Surrogate-model predictions

| compound | theory | remark | result |
|---|---|---|---|
| TaN(10$\bar{1}$0) [P$\bar{6}$2m] on MgNb$_{2}$O$_{6}$(100) | ML-predicted r2SCAN+rVV10 | this method failed a lab check: work of separation | work of interfacial separation 2.79 J m⁻² |
| P63/mmc Mg(0001) on Pm-3m TbHg(100) | ML-predicted r2SCAN+rVV10 | - | work of interfacial separation 1.71 J m⁻² |
| Ce(001) coating on Sr-terminated SrMoO$_{3}$(001) | ML-predicted r2SCAN+rVV10 | this method has passed no lab check, and failed one on pairs that react | work of separation (WoS) 1.38 J m⁻² |
| AlAs(111)A on SrZnF$_{4}$(112) | ML-predicted r2SCAN+rVV10 | - | work of interfacial separation 1.24 J m⁻² |
| Ti$_{5}$Al$_{2}$C$_{3}$(0001) on NiAl(111) | ML-predicted r2SCAN+rVV10 | - | work of interfacial separation 4.32 J m⁻² |
| Ag(001) coating on ReO$_{3}$(110) | ML-predicted r2SCAN+rVV10 | this method has passed no lab check, and failed one on pairs that react | work of separation (WoS) 0.77 J m⁻² |
| Nb$_{3}$Sn(110) on Bi$_{2}$Ru$_{2}$O$_{7}$(110) | ML-predicted r2SCAN+rVV10 | - | work of interfacial separation 5.07 J m⁻² |
| I4/mmm TiH2(101) on I4/mcm CuAl2(211) | ML-predicted r2SCAN+rVV10 | - | work of interfacial separation 1.93 J m⁻² |
| Ti$_{3}$B$_{4}$(001) on Au(110) | ML-predicted r2SCAN+rVV10 | - | work of interfacial separation 3.47 J m⁻² |
| Nb(111) on AlGaAs$_{2}$(001) [zincblende (100)] | ML-predicted r2SCAN+rVV10 | this method failed a lab check: work of separation | work of interfacial separation 3.32 J m⁻² |
| V(110) on Co-ended CoSi(111) (FeSi structure) | ML-predicted r2SCAN+rVV10 | this method has passed no lab check, and failed one on pairs that react | work of separation (WoS) 4.68 J m⁻² |
| Pm-3m SrTl(110) on F-43m GaAs(110) | ML-predicted r2SCAN+rVV10 | this method failed a lab check: work of separation | work of interfacial separation 1.32 J m⁻² |